Machine-learning estimates for materials that may not exist (not calculations):

Compound; Space group; Functional; Visible transmittance T_vis at a film thickness of 10 nm [%]
Ti4Ni2AlGe4; C2/m, monoclinic; ML-r2SCAN; 24.1
ZrPdAu; I4mm; ML-r2SCAN; 26.9